Surrogate-model predictions for known or invented materials:

With ML-r2SCANh, we obtain for tetragonal RbK2TcO4 (space group I-42m) an E_f of -1.72 eV/atom.

With ML-r2SCAN+rVV10, we obtain for TiN(001) on ZrO2(101) (tetragonal zirconia structure) (remark: this method failed a lab check) a separation work of 1.45 J/m².

With ML-r2SCAN, we obtain for the (01-12) surface plane of trigonal AlPO4 (space group P3_121) a surface energy σ of 0.98 J/m².

Calculations on trigonal LaMgNiZn2 (space group P-31m) with ML-r2SCAN yield a resistivity ρ at 300 K of 33.9 μΩ cm.

Calculations on tetragonal TaGe3 (space group I4/mmm) with ML-r2SCAN+rVV10 yield a predicted E_gap of 0.00 eV.

Calculations on CoPt5As (space group P4/mmm) with ML-HSE06 yield a predicted E_gap of 0.00 eV.

With ML-r2SCAN, we obtain for the (301) surface of Ho2HgGe2 (space group P4/mbm) a surface energy σ of 1.08 J/m².

Calculations on a sodium antimonate/SrZrxTi1−xO3 (x = 0.25) heterostructure, coherently strained to (001)-oriented Sr0.5Pb0.5TiO3 with an ML model of a dielectric-dependent hybrid + SOC (remark: this method failed a lab check) yield a conduction band step from NaSbO3 to SrZr0.25Ti0.75O3 of 1.35 eV.

Calculations on amorphous Si68Mg23Te9 oxide with ML-r2SCAN with HSE06's shift (remark: a learned potential made the glass; this method failed a lab check) yield a predicted optical gap E_opt from Tauc extrapolation of 4.97 eV.

Calculations on amorphous Sc58Al27Mg15 oxide with ML-r2SCAN (remark: a learned potential made the glass) yield a static k value of 15.4.

Calculations on amorphous gallium indium aluminum oxide (In/(Ga+In+Al) = 0.41, Al/(Ga+In+Al) = 0.15) with ML-r2SCAN+rVV10 (remark: a learned potential made the glass) yield an energy of formation ΔE_f of -2.09 eV/atom.

Calculations on a-GeMgOx (Ge:Mg = 84:16) with ML-HSE06 (remark: a learned potential made the glass) yield a predicted E_g including tail states of 4.50 eV.